Machine-learning estimates, not calculations

cubic YB<sub>12</sub>(111) grown on cubic ZrB<sub>12</sub>(111) / ML-estimated r2SCAN+rVV10 / ideal work of separation 5.6 J m-2